Surrogate-model predictions

orthorhombic HfSi2 (010)/D03-ordered Fe3Al (100) stack
functional: ML-estimated r2SCAN+rVV10
work of separation: 4.6 J/m²

bct In (101)/hexagonal Co (10-10) stack
functional: ML-estimated r2SCAN+rVV10
work of separation: 2.5 J/m²